Properties predicted by machine learning for materials that may not exist (not calculations)

Crystal & Space group & Theory & Spacing between the uppermost valence band and the next one of like spin [eV] \\
\hline
NaRuSe₂ & Pcca & ML-r2SCAN+rVV10 & 0.011 \\